Machine-learning estimates, not calculations

ML-r²SCAN+rVV10 run on Pm-3m LaCd(111) on P63/mmc Ti3Al(0001) finished: work of separation = 2.45 J/m²
ML-r²SCAN+rVV10 run on Au (001) deposited on V-terminated SrVO3 (001) (remark: this method has passed no lab check, and failed one on pairs that react) finished: work of separation = 1.03 J/m²
ML-r²SCAN+rVV10 run on HoHg (110) [Pm-3m]/AuSn (0001) [P6_3/mmc] stack finished: work of separation = 2.49 J/m²
ML-r²SCAN+rVV10 run on V6Si5 (010) [Ibam]/KPrO2 (10-14) [R-3m] stack (remark: this method failed a lab check: work of separation) finished: work of separation = 1.05 J/m²
ML-r²SCAN+rVV10 run on Be (10-11) [P6_3/mmc]/MgI2 (0001) [P-3m1] stack (remark: this method failed a lab check: work of separation) finished: work of separation = 0.21 J/m²
ML-r²SCAN+rVV10 run on K2Pt (110) [Fm-3m]/Ge2ON2 (110) [Cmc2_1] stack finished: work of separation = 1.78 J/m²
ML-r²SCAN+rVV10 run on Sr (111) deposited on VB (111) (remark: this method has passed no lab check, and failed one on pairs that react) finished: work of separation = 2.06 J/m²
ML-r²SCAN+rVV10 run on Pnma Cr3C(010) on P-3m1 Er2O2Se(0001) (remark: this method failed a lab check: work of separation) finished: work of separation = 2.59 J/m²
ML-r²SCAN+rVV10 run on YIr2 (111) [Fd-3m]/PbF2 (111) [Fm-3m] stack (remark: this method failed a lab check: work of separation) finished: work of separation = 1.8 J/m²
ML-r²SCAN+rVV10 run on YNiBi (110) [F-43m]/Cu3VS4 (110) [P-43m] stack finished: work of separation = 1.49 J/m²
ML-r²SCAN+rVV10 run on TbZn (100) [Pm-3m]/ZrPtGe (100) [Pnma] stack finished: work of separation = 3.38 J/m²
ML-r²SCAN+rVV10 run on Ni (111) [Fm-3m]/FeAl3Si2 (110) [Pbcn] stack finished: work of separation = 3.97 J/m²
ML-r²SCAN+rVV10 run on R-3m NaInS2(10-14) on F-43m VFeSb(110) finished: work of separation = 1.31 J/m²
ML-r²SCAN+rVV10 run on BaPd (111) [Cmcm]/Au (111) [Fm-3m] stack finished: work of separation = 1.92 J/m²
ML-r²SCAN+rVV10 run on Li (110) deposited on Ru-terminated RuSi (111) (remark: this method has passed no lab check, and failed one on pairs that react) finished: work of separation = 2.53 J/m²
ML-r²SCAN+rVV10 run on MgAl2O4 (110) [Fd-3m]/CaSnO3 (10-14) [R-3] stack finished: work of separation = 1.85 J/m²
ML-r²SCAN+rVV10 run on Zr5Si3 (10-11) [P6_3/mcm]/GaS (0001) [P6_3/mmc] stack (remark: this method failed a lab check: work of separation) finished: work of separation = 1.33 J/m²
ML-r²SCAN+rVV10 run on Mo2N (001) [I4_1/amd]/TiSb2 (110) [I4/mcm] stack finished: work of separation = 2.33 J/m²
ML-r²SCAN+rVV10 run on Pd (111) [Fm-3m]/Sc5Ge3 (0001) [P6_3/mcm] stack finished: work of separation = 4.27 J/m²
ML-r²SCAN+rVV10 run on LaTaO4 (001) [P2_1/c]/GaN (110) [F-43m] stack finished: work of separation = 1.39 J/m²
ML-r²SCAN+rVV10 run on Pt (100) [Fm-3m]/FeAl6 (001) [Cmcm] stack finished: work of separation = 5.67 J/m²
ML-r²SCAN+rVV10 run on K (110) [Im-3m]/BaAg5 (0001) [P6/mmm] stack finished: work of separation = 0.94 J/m²
ML-r²SCAN+rVV10 run on SrMg2Sb2 (0001) [P-3m1]/RbNdS2 (10-14) [R-3m] stack finished: work of separation = 0.69 J/m²
ML-r²SCAN+rVV10 run on SrHg (110) [Pm-3m]/Hf5Ge3 (10-10) [P6_3/mcm] stack finished: work of separation = 2.17 J/m²
ML-r²SCAN+rVV10 run on Cmcm Fe3Al2Si4(001) on I4/mmm MoSi2(101) finished: work of separation = 3.67 J/m²
ML-r²SCAN+rVV10 run on Pt2Si (112) [I4/mmm]/CoF2 (100) [P4_2/mnm] stack (remark: this method failed a lab check: work of separation) finished: work of separation = 0.64 J/m²
ML-r²SCAN+rVV10 run on Pbam PbZrO3(001) on Cmcm Sr3Sn2O7(100) finished: work of separation = 2.77 J/m²
ML-r²SCAN+rVV10 run on ZrS2 (0001) [P-3m1]/AlGaN2 (100) [Pmc2_1] [wurtzite (11-20)] stack finished: work of separation = 0.43 J/m²
ML-r²SCAN+rVV10 run on Fd-3m LuRh2(110) on P42/mnm V8N(110) finished: work of separation = 5.14 J/m²
ML-r²SCAN+rVV10 run on LiZn (111) [Fd-3m]/HoHg (110) [Pm-3m] stack finished: work of separation = 1.57 J/m²
ML-r²SCAN+rVV10 run on PrPt2 (110) [Fd-3m]/Ti2O (0001) [P-3m1] stack finished: work of separation = 4.09 J/m²
ML-r²SCAN+rVV10 run on NbN (100) [Fm-3m]/TiAl (001) [P4/mmm] stack finished: work of separation = 3.78 J/m²